C6H5N2F in P-1, #2 was studied in ML-DFT-HSE06, where its estimated band gap equals 4.06 eV.
Within ML-DFT-HSE06, KYH4 in P4/mbm, #127 is found to have an estimated band gap of 2.32 eV.